ML-r²SCAN+rVV10 predicts that Fm-3m PrN(100) on I-42d SiO2(101) (remark: this method failed a lab check) has a work of separation per unit area of 2.05 J m⁻².
ML-hybrid DFT (HSE06) gives FeNbO$_4$ (ferric niobate) (space group Pnc2, #30) an ε$_∞$ of 5.58.